Estimated by a model fitted to DFT

## cubic Y2O3 in Ia-3, F on O's site next to Mg on Y's site
estimated HSE06 hybrid DFT results
complex binding energy for neutral pair from neutral constituents (positive if bound): 4.81 eV

## C in Fd-3m, Cu_i-O_C
ML-predicted HSE06 hybrid DFT results
complex binding energy for (O_C–Cu_i)⁻¹ from O_C⁻¹ + Cu_i⁰ (positive if bound): 4.29 eV

## monoclinic Ga2O3, Zn_Ga-Y_Ga
ML-estimated HSE06 hybrid DFT results
complex binding energy for Fermi level at the host's own trapped hole's level (positive if bound): 0.1 eV

## ceria (CeO2) in Fm-3m, Cu_i-Cl_i
estimated HSE06 hybrid DFT results
complex binding energy for neutral pair from neutral constituents (positive if bound): 1.32 eV

## cubic CdTe, Na_i-Sn_Cd
surrogate HSE06 hybrid DFT results
complex binding energy for (Sn_Cd–Na_i)⁺¹ from Sn_Cd⁰ + Na_i⁺¹ (positive if bound): 0.23 eV

## 4H-SiC in P63mc, Bi on C's site next to interstitial Co
surrogate HSE06 hybrid DFT results
complex binding energy for Fermi level in the middle of the gap (positive if bound): -0.23 eV

## monoclinic ZrO2 in P21/c, Y_Zr-C_Zr
surrogate HSE06 hybrid DFT results
complex binding energy for (C_Zr–Y_Zr)⁰ from C_Zr⁺¹ + Y_Zr⁻¹ (positive if bound): 0.8 eV

## α-Al2O3 in R-3c, Al_i-Fe_Al
ML-estimated HSE06 hybrid DFT results
complex binding energy for (Fe_Al–Al_i)⁺³ from Fe_Al⁰ + Al_i⁺³ (positive if bound): 0.45 eV

## CuAu-I ordered InGaAs2, H_i-Li_Ga, alloy with ordered site occupancy
ML-predicted HSE06 hybrid DFT results
complex binding energy for neutral pair from neutral constituents (positive if bound): 1.56 eV

## B3 AlAs, F_i-F_As
ML-predicted HSE06 hybrid DFT results
complex binding energy for Fermi level in the middle of the gap (positive if bound): 2.37 eV

## zircon-type HfSiO4, Ni_i-V_O
ML-estimated HSE06 hybrid DFT results
complex binding energy for (V_O–Ni_i)⁻¹ from V_O⁻¹ + Ni_i⁰ (positive if bound): 1.89 eV

## 2H-WSe2 in P63/mmc, Nb_W-Mg_W
ML-estimated HSE06 hybrid DFT results
complex binding energy for (Mg_W–Nb_W)⁰ from Mg_W⁰ + Nb_W⁻¹ + h⁺ (positive if bound): 0.48 eV

## zinc-blende ZnSe in F-43m, Cu_i-Ti_Zn
ML-estimated HSE06 hybrid DFT results
complex binding energy for Fermi level at the valence band maximum (positive if bound): -0.66 eV

## Ge-I, Ni_i-V_Ge
estimated HSE06 hybrid DFT results
complex binding energy for Fermi level at the valence band maximum (positive if bound): 1.31 eV

## cassiterite (SnO2), Ta_Sn-Si_O
ML-estimated HSE06 hybrid DFT results
complex binding energy for (Si_O–Ta_Sn)⁺⁵ from Si_O⁺⁴ + Ta_Sn⁺¹ (positive if bound): -0.98 eV

## rhombohedral LaAlO3 in R-3c, interstitial Co next to interstitial K
estimated HSE06 hybrid DFT results
complex binding energy for (Co_i–K_i)⁺³ from Co_i⁺² + K_i⁺¹ (positive if bound): -0.18 eV